Estimates from a network trained on simulations for possibly hypothetical materials.

ML-r2SCAN+rVV10 with HSE06 band edges predicts that Pnma Ru4Si3(010) on Pmc21 AlGaN2(010) [wurtzite (10-10)] (remark: this method failed a lab check) has a Schottky barrier height for holes of 2.49 eV.
ML-r2SCAN gives Ca4Pd3Rh (space group Pmm2) a transverse contraction ratio of 0.317.
ML-r2SCAN gives tetragonal Ni3 Zn5 (space group I$\bar{4}$m2) an ε$_2$^inter(1.5 eV) of 18.1.
ML-r2SCAN predicts that orthorhombic As2 Au1 Ca4 Ga6 Ir9 Th2 (space group Cmcm) has a σ$_{abs}$/V for a small spherical nanoparticle in water at λ = 700–1350 nm of 5.20 μm²/μm³.